Machine-learned estimates follow: all values approximate what the named method would give, and none is a calculation or measurement. Some random noise has been added.

For a defect pair of Bi at the Zr position and Ti at the Zr position in ordered Hf₀.₅Zr₀.₅O₂ (Pc, an ordered alloy), the binding energy (positive if they attract) (between neutral defects) expected from ML-estimated HSE06 is about 0.7 eV.
The ML-estimated HSE06 data give the binding energy (positive if they attract) (between neutral defects) for W in an interstitial position paired with a Cl-for-O substitution (W_i–Cl_O) in ceria (CeO2) (No. 225) as -0.3 eV.
Question: For the Ta-Se pair ($\mathrm{Ta_{i}}$–$\mathrm{Se_{O}}$) in wurtzite ZnO (P6$_{3}$mc, no. 186), what is the E$_{b}$ (positive means attraction) for neutral pair from neutral constituents in ML-estimated HSE06? Answer: -0.7 eV.
The ML-estimated HSE06 value of the neutral complex binding energy for an extra copper atom on the monolayer directly beside hafnium on the Mo sublattice in ML MoSe2 is about 1.6 eV.
ML-estimated HSE06 Eb (neutral defects, positive means attraction) for the Zr(i)-B(i) associate in B1 MgO: 5.40 eV.
At the ML-estimated HSE06 level, the pair binding energy (neutral defects, energy released on pairing) for interstitial Al next to interstitial Cu in wurtzite GaN (P63mc) is about 1.2 eV.
Within ML-estimated HSE06, the binding energy of the complex for neutral pair from neutral constituents (energy released on pairing) for Sc substituting for Al next to an interstitial Ti atom in zinc-blende AlAs (F-43m) comes to 0.70 eV.
As for the Ta_i–Cu_Al pair in aluminum arsenide, the binding energy (positive if they attract) (between neutral defects) with ML-estimated HSE06 comes out at 2.86 eV.
For Pd at the In position next to Li in an interstitial position in indium phosphide (InP), the binding energy (neutral defects, positive means attraction) at the ML-estimated HSE06 level of theory is 0.7 eV.
Evaluating the E<sub>bind</sub> (energy cost of separating the pair) for neutral pair from neutral constituents for the Na-Re pair (Na<sub>Ga</sub>–Re<sub>In</sub>) in CuAu-I ordered In<sub>0.5</sub>Ga<sub>0.5</sub>As (ordered alloy) with ML-estimated HSE06 gives 0.70 eV.
